Approximate values from a learned model for known or invented materials (not first-principles results)

Task: estimate the ML-RPBE result for the (0001) surface of PdSe2 (space group P-3m1).
Answer: DFT (RPBE) adsorption energy for Cl* 0.6 eV

Q: What does an ML model of the study of adsorption in HSE06+D4 (starting from r2SCAN+rVV10's structures) give for Bi2La2Se3Te3(100) surface (space group Pnma, no. 62)?
A: The S* adsorption energy ΔE_ads (hybrid DFT, HSE06+D4) is 0.0 eV.